Estimated by a model fitted to DFT

With ML-HSE06, we obtain for a complex of Al in place of one Hf atom and a vacant Hf site in baddeleyite-type HfO2 a binding energy (positive if they attract) (between neutral defects) of 1.17 eV.
Calculations on the first-neighbour pair formed by an extra Cr atom between lattice sites and the Al-on-Si substitution in zinc-blende SiC with ML-HSE06 yield a binding energy (positive if they attract) (Al_Si(-1) + Cr_i(+3) → Al_Si–Cr_i(+2)) of 1.95 eV.
Calculations on interstitial Ni as a nearest neighbour of the Mg-on-Al substitution in alpha-Al2O3 with surrogate HSE06 yield a charge-neutral pair binding energy of 4.42 eV.
Calculations on Sn at a site normally held by Al next to a single Mg atom replacing Al in wurtzite AlN with ML-HSE06 yield a pair binding energy at total charge 0 of 0.56 eV.